At the ML-r2SCAN+U+rVV10 and HSE06 level, GaCl3 (R-3) shows an ε(0) of 6.42.

According to ML-r2SCAN with HSE06 band edges, Rh2Sb deposited on GaN (0001) (remark: this method failed a lab check) has a Schottky barrier to the conduction band of 0.74 eV.

According to ML-r2SCAN+rVV10, the ML MoSSe (Se side down)/Ga (010) interface has an energy per unit area to separate the interface into unrelaxed slabs of 0.38 J/m^2.

At the ML-r2SCAN+rVV10 with HSE06 band edges level, the zinc-blende BN (110)/LuN (100) heterojunction shows a VBM of BN relative to LuN of -2.58 eV.

According to ML-r2SCAN+rVV10, the Cu3Sn (100)/Al5C3N (0001) interface (remark: this method failed a lab check) has a work of separation per unit area of 0.85 J/m^2.

At the ML-DFT-HSE06 level, a-Te-Si (48 at.% Si, balance Te) (remark: a learned potential made the glass) shows an estimated band gap excluding tail states of 1.74 eV.

According to ML-DFT-r2SCAN, CuAlCr4S8 (F-43m) (at 300 K) has an isotope-pure lattice thermal conductivity (LTC) of 15.6 W/(m K).

According to ML-DFT-r2SCAN, the (11-2) surface of GaVO4 (C2/c) has a γ_surf of 0.57 J/m^2.

According to ML-r2SCAN with HSE06's shift, amorphous As10Se90 (remark: a learned potential made the glass; this method failed a lab check) has an estimated E_Tauc of 1.48 eV.

At the ML-DFT-r2SCAN level, Ti3SiC2 deposited on InGaAs2 (001) shows an interfacial energy σ of -0.86 J/m^2.

According to ML-DFT-r2SCAN, the (10-12) face of Co2Ta (P-3m1) has a WF of 4.32 eV.

At the ML-rev-vdW-DF2 level, CaBi4O9 (P-3) shows an E_f of -1.33 eV atom⁻¹.